# ML estimates (not simulated directly)

formula, space group, method, ħω_p [eV]
Ba3RaHf6Ni2P16, #63, ML-r²SCAN, 2.40